Rough figures, taken from calculations and perturbed at random

{"compound": "HfO2", "space_group": "Pca2_1, orthorhombic", "system": "C_O-Mg_Hf associate", "method": "approximate HSE06", "remark": "C_O–Mg_Hf(-2) has rearranged away from the named sites; the host may rearrange around C_O–Mg_Hf(-2)", "(-2/-1) defect level above the top of the valence band [eV]": 3.82}
{"compound": "bixbyite In2O3", "system": "Ga_In-Vac_In associate", "method": "approximate HSE06", "binding energy of the complex for Ga_In[0] + Vac_In[-3] -> (Ga_In-Vac_In)[-3] (positive means attraction) [eV]": -0.03}